Provenance: each value below was estimated by a machine-learned model emulating the named method, and none was calculated or measured. Some random noise has been added.

For the 1NN complex of Fe on a host lattice site with interstitial Hf in Ge, the pair dissociation energy (energy needed to split the neutral pair into isolated neutral defects) at the ML-HSE06 level of theory is 2.3 eV.
The value we adopt for the ML-HSE06 neutral-pair binding energy of a pair of adjacent defects in SiGe, ordered as zinc blende (the real alloy is random) comprising an extra Nb atom between lattice sites and the Ru_Si substitutional defect is 2.04 eV.
Density functional theory with ML-HSE06 puts the interstitial binding energy (relative to the existing neutral cluster and a distant neutral interstitial, positive if bound) for the defect in germanium made by adding a single Zn interstitial to a complex of one vacancy and three Mg on adjoining lattice sites at about 3.0 eV.
When a pair of adjacent defects in SiGe, ordered as zinc blende (the real alloy is random) comprising a single Hf interstitial and As substituting for Si is treated with ML-HSE06, the association energy (energy released on pairing, with all species neutral) is 0.1 eV.
ML-HSE06 defect-pair binding energy for Ag on the Ge sublattice and N on the Ge sublattice in adjacent positions in the Ge lattice (remark: all defects neutral): 1.68 eV.
At the ML-HSE06 level, the capture energy (drop in energy on adding one neutral interstitial to the neutral cluster) for a single Al interstitial added to the Se2V complex in germanium is about 3.4 eV.
The ML-HSE06 value of the binding energy (separated minus paired, all defects neutral) for a pair of adjacent defects in SiGe comprising a single In atom replacing Ge and the O_i defect is about 0.37 eV.
Our ML-HSE06 estimate of the pair dissociation energy (energy needed to split the neutral pair into isolated neutral defects) for a pair of adjacent defects in SiGe comprising the Cr-on-Ge substitution and a single Li interstitial is 1.5 eV.
Within the ML-HSE06 approximation, the defect-pair binding energy for a pair of adjacent defects in SiGe comprising Pd on the Ge sublattice and Y on the Ge sublattice (remark: all defects neutral) takes the value 1.38 eV.
The entry for the vacancy-centred Be2SbV cluster in germanium (remark: all defects neutral) records the ML-HSE06 total binding energy as 2.9 eV.
